Estimates, from a fitted model

Columns: ML-estimated thermal conductivity [W/(m K)]; ML-estimated formation energy [eV per atom]; ML-estimated volume per atom [Å³]
Si2Cl6O25 = 2.68, -0.44, 13.7
NdSi3Pd = 21.3, -0.73, 17.9
Sr3Zr3Sb4 = 4.89, -1.0, 29
cesium telluride CsTe₅ = 0.60, -0.34, 39
Rb6SrTb2Br14 = 0.484, -2.2, 38
scandium cobalt boride ScCoB (#216) = 21.7, -0.60, 12.1
Re3P7 = 17.6, -0.47, 14.6
thallium gallium silver sulfide TlGa₂AgS₄ = 0.68, -0.68, 23
PbBr4 = 0.55, -0.56, 36
aluminum silver selenide AlAg₉Se₆ = 0.256, -0.28, 22
potassium oxide KO₈ = 1.36, -0.27, 15.2
scandium rhodium oxide ScRhO₃ = 7.8, -2.4, 10.4
barium yttrium selenide BaY₂Se₄ = 1.53, -2.2, 28
AgInSiSe₄ = 0.75, -0.53, 25
palladium gallium sulfide Pd₃Ga₂S₂ = 10.6, -0.64, 16.8
zirconium sulfide Zr₉S₁₇ (#2) = 7.7, -1.8, 23
Sb₄Se₂.₅₆S₀.₄₄ = 0.68, -0.19, 27
AsSbSe₃ = 0.78, -0.19, 26
zinc silver sulfide ZnAgS (#36) = 0.89, -0.47, 18.8
RuGe0.02As1.98 = 14.1, -0.37, 16.6
P₂PdS₆ (#12) = 8.7, -0.32, 22
Ta₂PdS₁.₈Se₄.₂ = 5.6, -0.80, 21
copper chromium tin sulfide CuCr₁.₆Sn₀.₄S₄ = 1.68, -0.75, 17.7
gadolinium lead iron oxide Gd₂.₉₆Pb₀.₀₄Fe₅O₁₂ = 4.38, -2.5, 12.1
intermetallic InZn = 96, -0.04, 20
sodium bismuth palladium fluoride Na₆BiPd₃F₂₁ = 1.43, -2.2, 13.5
strontium cobalt antimonide SrCoSb = 2.46, -0.58, 25
K4CrAg2Sb4 = 0.96, -0.35, 32
Bi₂Si₂O₇ = 2.25, -2.3, 13.9
aluminum gallium arsenide Al₀.₀₆Ga₀.₉₄As = 15.5, -0.42, 23
Pb(HO)₂ = 2.25, -1.0, 12.7
intermetallic Nb₄MnBi₂ = 4.69, -0.09, 19.8